ML estimates for materials that may not exist

* Te5W6Zn [Immm, orthorhombic]: ML-r2SCAN meta-GGA optical absorption per unit volume of a small spherical particle in water between 700 and 1350 nm 2.7 μm²/μm³
* MgO6PdTl2 [P2_1/c, monoclinic]: ML-r2SCAN+U magnetic moment per atom 0.00 μB/atom